{"compound": "ScTa63N64", "space_group": "Fm-3m", "method": "ML-DFT-r2SCAN", "modulus of elasticity [GPa]": 379}
{"compound": "LuOBr", "space_group": "P4/nmm", "system": "at 300 K", "method": "ML-r²SCAN+rVV10", "κ_L [W m-1 K-1]": 5.4}
{"compound": "La₃Y₂Al₅Se₁₅", "space_group": "Pna2₁", "system": "at 300 K", "method": "ML-DFT-r2SCAN", "median speed of heat-carrying phonons [km/s]": 1.91}
{"compound": "Ni4GeSb2Pt6", "space_group": "R-3m", "method": "ML-DFT-r2SCAN", "Fermi-level density of states [per eV per atom]": 0.562}
{"compound": "LaAu₅Al₂Sn", "space_group": "P4/mmm", "method": "ML-DFT-r2SCAN", "DOS(E_F) [per eV per atom]": 0.366}
{"compound": "Mn₆IrPt₅", "space_group": "P4/mmm", "method": "ML-DFT-r2SCAN", "predicted band gap with SOC [eV]": 0.00}
{"compound": "K6NaLiRe4O18", "space_group": "P63/mmc", "method": "ML-r²SCAN shifted to the HSE06 gap + SOC", "lowest photon energy with direct absorption coefficient α_dir ≥ 10 μm⁻¹ [eV]": 4.83}
{"compound": "Ca₃Nb₂O₈", "space_group": "Cmce", "method": "ML-DD-r²SCANH", "minimum direct energy gap less the fundamental gap with the dielectric-dependent hybrid DD-r²SCANH [eV]": 0.036}